film of crystalline WMoN2 on amorphous HfO2; ML-r²SCAN (remark: a learned potential made the glass; this method failed a lab check); Φ_m,eff: 4.37 eV
ErRb3Cl6 (P4/m, tetragonal); ML-r²SCAN+rVV10; compression modulus: 19.1 GPa
AlP(111)A/BeSe(110) interface; ML-r²SCAN+rVV10 (remark: this method failed a lab check); ideal work of separation: 1.04 J/m^2
YGeN3 (Pnma, orthorhombic); ML-r²SCAN; high-frequency dielectric constant: 7.09
SrYB12 (P4/mmm); ML-r²SCAN; plasma energy ħω_p: 4.02 eV
S3Te2O12 (R-3, rhombohedral); ML-r²SCAN; hole effective mass m_p*: 6.4 m₀
SrKI2Br (Cmcm, orthorhombic); ML-r²SCAN+rVV10; m_e*: 0.58 m₀
TaZnLaSrO6 (P2_1, monoclinic); ML-HSE06; predicted energy band gap: 5.68 eV
monolayer SnS2/Sb(0001); ML-r²SCAN+rVV10; rigid work of separation: 0.28 J/m^2
FrLi2P (Pmmn), at 300 K; ML-r²SCAN; k_L (no isotope scattering): 1.96 W/(m K)
amorphous Ba0.9B0.1O1.05/4H-SiC interface; ML-r²SCAN with hybrid band edges (remark: a learned potential made the glass; this method failed a lab check); conduction band offset ΔE_c (positive if lower in the semiconductor): -0.43 eV
Si3As4 (P-43m, cubic), Nb substitutional on Si, Δμ at the growth limit of lowest defect ΔH_f; ML-r²SCAN with HSE06 band edges (remark: further charges may be stable); defect formation energy E^f for a mid-gap Fermi level: 2.49 eV
PdRhCa2P2 (Pmc2_1, orthorhombic); ML-r²SCAN; plasma energy ħω_p: 2.58 eV
non-crystalline Y-Mg-Zr-O (cation ratio Y:Mg:Zr = 42:29:29); ML-r²SCAN (remark: a learned potential made the glass); static dielectric constant: 18.6
CaYPd2 (Fm-3m); ML-r²SCAN; modulus of rigidity: 28.4 GPa
C13H9BCl3S (P-1, triclinic); ML-r²SCAN+rVV10; m_e*: 3.9 m₀